La2Rh4InGa3 (space group P-4m2) by ML-r2SCAN => bulk elastic modulus 122 GPa
K2AgNbO4 (space group Fddd), (100) surface, from the bulk band edges by ML-HSE06 => VBM depth below vacuum 5.39 eV
Cs2TaBr4F2 (space group C2/m) by ML-r2SCAN+rVV10 => electron band mass 18.3 m_e
Mg6SeSn (space group P4/mmm) by ML-r2SCAN => formation energy from the elements -0.31 eV atom⁻¹